1L-α-In2Se3 (tetrahedral In down) in contact with Fe(100)
functional: ML-r²SCAN+rVV10
unrelaxed work of adhesion: 4.29 J m-2

1L-BiOI in contact with NiAl(110)
functional: ML-r²SCAN+rVV10
unrelaxed work of adhesion: 0.29 J m-2

monolayer h-BN on In(101)
functional: ML-r²SCAN+rVV10
unrelaxed work of adhesion: 0.30 J m-2

1L-GaS in contact with Pt(110)
functional: ML-r²SCAN+rVV10
unrelaxed work of adhesion: 1.27 J m-2

1L-SnSe in contact with Ga(010)
functional: ML-r²SCAN+rVV10
unrelaxed work of adhesion: 1.05 J m-2

1L-WSe2 in contact with Au(111)
functional: ML-r²SCAN+rVV10
unrelaxed work of adhesion: 0.62 J m-2

1L-GaTe in contact with Pd(110)
functional: ML-r²SCAN+rVV10
unrelaxed work of adhesion: 1.57 J m-2

1L-Bi2Se3 in contact with As(0001)
functional: ML-r²SCAN+rVV10
unrelaxed work of adhesion: 0.28 J m-2